Estimates for ideal, clean interfaces

crystal  method  remark  interfacial work of separation [J/m^2]
ZrMo2(111) on a CaGe2O5(010) substrate  ML-estimated r2SCAN+rVV10  this method failed a lab check: work of separation  2.67
IrGe(001) on a CuInSe2(103) substrate  ML-estimated r2SCAN+rVV10  this method failed a lab check: work of separation  1.51
cubic La(100) on a Si3Ge(112) [diamond structure (110)] substrate  ML-estimated r2SCAN+rVV10  this method failed a lab check: work of separation  2.8
Pm-3m FeNi3(100) on P63/mmc C(0001)  ML-estimated r2SCAN+rVV10  -  0.94
TaB(001) on a GdVO4(100) substrate  ML-estimated r2SCAN+rVV10  this method failed a lab check: work of separation  1.83
Na(111) on a Pt2Te3(0001) substrate  ML-estimated r2SCAN+rVV10  -  0.76
Nb3Si2(100) on a TaTe2(20-1) substrate  ML-estimated r2SCAN+rVV10  -  1.97
CuAu(101) on an YSe(100) substrate  ML-estimated r2SCAN+rVV10  -  1.85
I4/mmm WSi2(001) on Pbcn V2C(111)  ML-estimated r2SCAN+rVV10  -  4.12
Co2AlSi2(0001) on a CdTe(100) substrate  ML-estimated r2SCAN+rVV10  this method failed a lab check: work of separation  0.62
HoRh(110) on a Pt2B(0001) substrate  ML-estimated r2SCAN+rVV10  -  3.55
Ta2Se(001) on a MoB2(01-12) substrate  ML-estimated r2SCAN+rVV10  -  1.17
Pm-3m Sc3InN(110) on Pm-3m LaZn(110)  ML-estimated r2SCAN+rVV10  -  2.27
Hf3Ge2(110) on a GaSe(0001) [P63/mmc] substrate  ML-estimated r2SCAN+rVV10  this method failed a lab check: work of separation  1.16
TiB(210) on a Nb3B2(100) substrate  ML-estimated r2SCAN+rVV10  -  4.52
I4/mcm Mo5Si3(110) on Pm-3m ScF3(110)  ML-estimated r2SCAN+rVV10  this method failed a lab check: work of separation  0.83
BiO2(11-1) on a BPO4(100) substrate  ML-estimated r2SCAN+rVV10  -  0.21
Tl(0001) on SiC(110) (zinc blende structure)  ML-estimated r2SCAN+rVV10  this method failed its lab check  1.22
P21/c Ca3WO6(10-1) on R-3m RbDyO2(10-14)  ML-estimated r2SCAN+rVV10  -  1.12
Fe(100) on a PdHg(110) substrate  ML-estimated r2SCAN+rVV10  -  2.53
P63/m Si3N4(11-20) on Fm-3m Li2Se(110)  ML-estimated r2SCAN+rVV10  -  1.56
Fm-3m LaSb(100) on Fd-3m YRh2(111)  ML-estimated r2SCAN+rVV10  -  2
NbSe3(001) on a Gd2Ti2O7(110) substrate  ML-estimated r2SCAN+rVV10  this method failed a lab check: work of separation  0.4
YSb(100) on a TiAl(110) substrate  ML-estimated r2SCAN+rVV10  -  1.63
Ce(001)/Al2O3(01−12) (corundum type) interface  ML-estimated r2SCAN+rVV10  this method failed a lab check: a work of adhesion's change between two substrates  1.77
Nb3Al2C(110) on a ScPt(110) substrate  ML-estimated r2SCAN+rVV10  -  3.17
LuPd(111) on a MnPt(110) substrate  ML-estimated r2SCAN+rVV10  -  3.25
HfIr3(100) on a ZnSnP2(110) substrate  ML-estimated r2SCAN+rVV10  this method failed a lab check: work of separation  3.84
Ag(110) on a Cu6Sn5(100) substrate  ML-estimated r2SCAN+rVV10  -  1.85
InBi(001) on a cubic C(100) substrate  ML-estimated r2SCAN+rVV10  this method failed a lab check: work of separation  1.19
AuBr(001) on a Ba5Ta4O15(0001) substrate  ML-estimated r2SCAN+rVV10  -  0.26
ZrGe(010) on a TiSe2(0001) substrate  ML-estimated r2SCAN+rVV10  -  1.23